Estimates for ideal, clean interfaces

{"formula": "BaMoO₄(001) [I4₁/a] on ZnSiAs₂(100) [I4̄2d]", "xc": "ML-r²SCAN+rVV10", "work of separation [J/m²]": 0.4}